# Values estimated by a neural network for possibly hypothetical materials (not first-principles results)

We ran ML-DFT (r2SCAN) on trigonal KNaCrO4 (P3m1) and found that its mean electron mass is 8.5 electron masses.

We ran ML-DFT (r2SCAN) on monoclinic Rb2CeCu2S4 (C2/m) and found that its mean electron mass is 26.9 electron masses.

We ran ML-DFT (r2SCAN) on KY3In2Se6 (C2/m) and found that its mean electron mass is 0.81 electron masses.

We ran ML-r²SCAN+U on triclinic K2Ge(YbO4)2·2H2O (P-1) and found that its mean electron mass is 48 electron masses.

When S21Se19Ge (P1) is calculated with ML-r²SCAN+rVV10, the mean electron mass is 2.15 electron masses.

We ran ML-r²SCAN+rVV10 on cubic Ni4H7FO5 (F-43m) and found that its mean electron mass is 0.83 electron masses.

We ran ML-DFT (r2SCAN) on monoclinic NbTe3O9 (Cc) and found that its mean electron mass is 2.58 electron masses.

When trigonal Rb4Li2CuBi2F15 (P-3) is calculated with ML-DFT (r2SCAN), the mean electron mass is 23.3 electron masses.